CuNiTa4O12 (copper nickel tantalum oxide) (C2) was studied in ML-r²SCAN, quasi-harmonic to first order, where its r²SCAN orientation-averaged coefficient of linear thermal expansion at 300 K equals 5.1 ×10⁻⁶ K⁻¹.

Within ML-r²SCAN, quasi-harmonic to first order, Cs2Sn2Te3 (P213) is found to have a r²SCAN orientation-averaged coefficient of linear thermal expansion at 300 K of 30.1 ×10⁻⁶ K⁻¹.

CaNi3Ge2 (calcium nickel germanide) (P6/mmm) was studied in ML-r²SCAN+rVV10, quasi-harmonic to first order, where its r²SCAN orientation-averaged coefficient of linear thermal expansion at 300 K equals 13.4 ×10⁻⁶ K⁻¹.

Within ML-r²SCAN, quasi-harmonic to first order, Cu6YSb (copper yttrium antimonide) (P-6m2) is found to have a r²SCAN orientation-averaged coefficient of linear thermal expansion at 300 K of 18.8 ×10⁻⁶ K⁻¹.

Within ML-r²SCAN+rVV10, quasi-harmonic to first order, Bi2YbB2O (R-3m) is found to have a r²SCAN orientation-averaged coefficient of linear thermal expansion at 300 K of 11.7 ×10⁻⁶ K⁻¹.

Within ML-r²SCAN+rVV10, quasi-harmonic to first order, CdZn2SiTe4 (I-42m) is found to have a r²SCAN orientation-averaged coefficient of linear thermal expansion at 300 K of 8.0 ×10⁻⁶ K⁻¹.

Within ML-r²SCAN, quasi-harmonic to first order, BaSb2O6 (barium metaantimonate) (P-31m) is found to have a r²SCAN orientation-averaged coefficient of linear thermal expansion at 300 K of 5.1 ×10⁻⁶ K⁻¹.

VCrAlGe (vanadium chromium aluminum germanide) (F-43m) was studied in ML-r²SCAN, quasi-harmonic to first order, where its r²SCAN orientation-averaged coefficient of linear thermal expansion at 300 K equals 15.4 ×10⁻⁶ K⁻¹.

Be3Si4Ru3 (P4/mbm) was studied in ML-r²SCAN, quasi-harmonic to first order, where its r²SCAN orientation-averaged coefficient of linear thermal expansion at 300 K equals 8.0 ×10⁻⁶ K⁻¹.

the Ru-In compound Ru6In5 (C2/c) was studied in ML-DFT-r2SCAN, where its orientation-averaged linear expansion coefficient α(300 K) equals 10.5 ×10⁻⁶ K⁻¹.

Within ML-r²SCAN, quasi-harmonic to first order, LiN (lithium nitride) (Fddd) is found to have a r²SCAN orientation-averaged coefficient of linear thermal expansion at 300 K of 27.1 ×10⁻⁶ K⁻¹.

Within ML-DFT-r2SCAN, Os3Zn3Ge (osmium zinc germanide) (Fd-3m) is found to have an orientation-averaged linear expansion coefficient α(300 K) of 9.6 ×10⁻⁶ K⁻¹.

SrPoO3 (C2/c) was studied in ML-DFT-r2SCAN, where its orientation-averaged linear expansion coefficient α(300 K) equals 11.8 ×10⁻⁶ K⁻¹.

the Sc-Rh-Cu compound Sc3RhCu2 (P-3m1) was studied in ML-r²SCAN, quasi-harmonic to first order, where its r²SCAN orientation-averaged coefficient of linear thermal expansion at 300 K equals 12.1 ×10⁻⁶ K⁻¹.

the Zr-Ga-Zn compound Zr3Ga4Zn2 (Cccm) was studied in ML-r²SCAN+rVV10, quasi-harmonic to first order, where its r²SCAN orientation-averaged coefficient of linear thermal expansion at 300 K equals 10.8 ×10⁻⁶ K⁻¹.

Li2ZnSe3 (lithium zinc selenide) (F-43m) was studied in ML-r²SCAN, quasi-harmonic to first order, where its r²SCAN orientation-averaged coefficient of linear thermal expansion at 300 K equals 15.3 ×10⁻⁶ K⁻¹.

BaAgIn2 (R3m) was studied in ML-r²SCAN, quasi-harmonic to first order, where its r²SCAN orientation-averaged coefficient of linear thermal expansion at 300 K equals 19.0 ×10⁻⁶ K⁻¹.

Ni2CuInNbMn4 (Pm) was studied in ML-r²SCAN, quasi-harmonic to first order, where its r²SCAN orientation-averaged coefficient of linear thermal expansion at 300 K equals 13.9 ×10⁻⁶ K⁻¹.

Within ML-DFT-r2SCAN, Tb3CoAlS7 (terbium cobalt aluminum sulfide) (P63) is found to have an orientation-averaged linear expansion coefficient α(300 K) of 11.0 ×10⁻⁶ K⁻¹.

Within ML-DFT-r2SCAN, Sr2CuO3 (distrontium copper trioxide) (Immm) is found to have an orientation-averaged linear expansion coefficient α(300 K) of 12.3 ×10⁻⁶ K⁻¹.

Within ML-r²SCAN, quasi-harmonic to first order, Cu2PtRuO5 (copper platinum ruthenium oxide) (P-1) is found to have a r²SCAN orientation-averaged coefficient of linear thermal expansion at 300 K of 5.0 ×10⁻⁶ K⁻¹.

ordered InP0.125As0.875 (F-43m) was studied in ML-r²SCAN+rVV10, where its orientation-averaged linear expansion coefficient α(300 K) equals 5.0 ×10⁻⁶ K⁻¹.

Within ML-r²SCAN+rVV10, quasi-harmonic to first order, K2LiScAs2 (potassium lithium scandium arsenide) (Ibam) is found to have a r²SCAN orientation-averaged coefficient of linear thermal expansion at 300 K of 20.2 ×10⁻⁶ K⁻¹.

La4Y6Sn5O5 (lanthanum yttrium tin oxide) (P-6m2) was studied in ML-r²SCAN, quasi-harmonic to first order, where its r²SCAN orientation-averaged coefficient of linear thermal expansion at 300 K equals 11.0 ×10⁻⁶ K⁻¹.